ML estimates

crystal	space group	system	method	result
Cs2KReO4	I-4	temperature: 300	ML-r2SCAN	average lattice thermal conductivity κ$_L$ at 300 K without isotope scattering (Boltzmann transport equation, r2SCAN) 0.69 W/m·K
SrSiSeO6	P-1	at 300 K	ML-r2SCAN	lattice thermal conductivity without isotope scattering 7.1 W/m·K
Cu2 O9 P2 Te1	P$\bar{1}$	for T = 300 K	ML-r2SCAN	lattice thermal conductivity without isotope scattering 2.14 W/m·K
Cs1 F5 Pd1 Rb2	P4/mbm	for T = 300 K	ML-r2SCAN	lattice thermal conductivity without isotope scattering 0.71 W/m·K
Ca2 Cu1 O8 P2	P$\bar{1}$	for T = 300 K	ML-r2SCAN	lattice thermal conductivity without isotope scattering 4.2 W/m·K
NaAmMn2SiW2O12	I-4	temperature: 300	ML-r2SCAN	average lattice thermal conductivity κ$_L$ at 300 K without isotope scattering (Boltzmann transport equation, r2SCAN) 1.64 W/m·K
As1 La1 Se1 Sn1	R$\bar{3}$m	for T = 300 K	ML-r2SCAN+rVV10	lattice thermal conductivity without isotope scattering 2.47 W/m·K
Mo3 Na2 S4	P$\bar{1}$	-	ML-r2SCAN	average lattice thermal conductivity κ$_L$ at 300 K without isotope scattering (Boltzmann transport equation, r2SCAN) 2.25 W/m·K
Al1 Cu1 I4	Pmc2$_1$	for T = 300 K	ML-r2SCAN+rVV10	lattice thermal conductivity without isotope scattering 0.69 W/m·K
Bi1 Ga1 Se1	Pnma	for T = 300 K	ML-r2SCAN+rVV10	lattice thermal conductivity without isotope scattering 4.1 W/m·K
Ag1 B1 Se2	P$\bar{4}$m2	for T = 300 K	ML-r2SCAN+rVV10	lattice thermal conductivity without isotope scattering 1.71 W/m·K
K2Ca2Ge2O7	P-31m	at 300 K	ML-r2SCAN	lattice thermal conductivity without isotope scattering 2.97 W/m·K
As2 In1 K3	P2$_1$/c	temperature: 300	ML-r2SCAN+rVV10	average lattice thermal conductivity κ$_L$ at 300 K without isotope scattering (Boltzmann transport equation, r2SCAN) 0.52 W/m·K
Ca4TeS3	R3m	-	ML-r2SCAN+rVV10	average lattice thermal conductivity κ$_L$ at 300 K without isotope scattering (Boltzmann transport equation, r2SCAN) 3.22 W/m·K
Ag3 Rb1 Te5 Y2	Cmcm	temperature: 300	ML-r2SCAN	average lattice thermal conductivity κ$_L$ at 300 K without isotope scattering (Boltzmann transport equation, r2SCAN) 0.60 W/m·K
Ni1 P8 Pt3	R$\bar{3}$	temperature: 300	ML-r2SCAN	average lattice thermal conductivity κ$_L$ at 300 K without isotope scattering (Boltzmann transport equation, r2SCAN) 43 W/m·K